Estimates for ideal, clean interfaces

- Fm-3m TiN(100) on P63/mmc Cd(10-11): estimated r2SCAN+rVV10 work of separation 1 J/m2
- R-3m Sb(0001) on P4/mmm CoPt(100): estimated r2SCAN+rVV10 work of separation 2.2 J/m2
- Li(110)/BaO-terminated BaTiO3(001): estimated r2SCAN+rVV10 (remark: this method failed a lab check: a work of adhesion's change between two substrates) work of separation 0.5 J/m2
- P42/mnm MgF2(100) on Cmc21 Bi2SiO5(110): estimated r2SCAN+rVV10 work of separation 0.2 J/m2
- CaGa2As2(10-14) on an InBO3(10-14) substrate: estimated r2SCAN+rVV10 work of separation 1.3 J/m2
- Ga(010) on TiO2(001) (brookite structure): estimated r2SCAN+rVV10 (remark: this method failed a lab check: a work of adhesion's change between two substrates) work of separation 0.8 J/m2
- P6/mmm YSi2(10-11) on I4/mcm Ir3Si(001): estimated r2SCAN+rVV10 work of separation 4.4 J/m2
- Fe3C(010) on a Rb2O(110) substrate: estimated r2SCAN+rVV10 (remark: this method failed a lab check: work of separation) work of separation 1.6 J/m2